ML-r²SCAN gives Na2In5Bi2Au3O13 (C2/m) an E_form of -1.4 eV/atom.
ML-r²SCAN predicts that Y2Sc2Al2O5 (R-3m, rhombohedral) has an E_form of -2.8 eV/atom.
ML-r²SCAN gives AlCdFeTe2S2 (Pnma, orthorhombic) an E_form of -0.6 eV/atom.
ML-r2SCAN+U+rVV10 predicts that K6Am9Hg6Mo4Cl45 (P-6, hexagonal) has an E_form of -1.9 eV/atom.
ML-r²SCAN gives ordered Mg0.5Zn1.5N (Amm2, orthorhombic) an E_form of -0.3 eV/atom.
ML-HSEsol predicts that CuPb26Te26At (R3m) has an E_form of -0.4 eV/atom.
ML-r²SCAN gives SrIr3Ge3 (I4/mmm) an E_form of -0.5 eV/atom.
ML-r²SCAN predicts that SrMg6Ga7Ag10 (Amm2, orthorhombic) has an E_form of -0.2 eV/atom.